Task: estimate the ML-r2SCAN+rVV10 result for Sn2TeS2 (No. 99).
Answer: interband ε2 (3 eV) 11.4

Task: estimate the ML-r2SCAN + spin-orbit coupling result for GaMg3LiCl4F4 (No. 4).
Answer: valence spin splitting 0.39 meV

Task: estimate the ML-r2SCAN with HSE06 band edges result for the AlGaN2 (000-1)–Hf2Ga interface (remark: this method failed a lab check).
Answer: hole barrier 2.86 eV

Q: What does ML-r2SCAN give for GaAlLa2N4 (No. 2)?
A: The birefringence is 0.118.